compound, space group, system, theory, remark, (1−/0) acceptor level above the valence band [eV]
AgZn2AlS4, I-42m, Zr_Zn, ML-r²SCAN with HSE06 band edges, further charges may be stable, 3.05
CuScS2, P3m1, Zr_Sc, ML-DD-RSH-CAM, further charges may be stable, 2.23
CdAs2 (cadmium diarsenide), I4122, Si_As, ML-HSE06, further charges may be stable, 0.14
Ba8In2Bi6Te5O15, P-4, Ba_Bi, ML-r²SCAN with HSE06 band edges, further charges may be stable, 0.14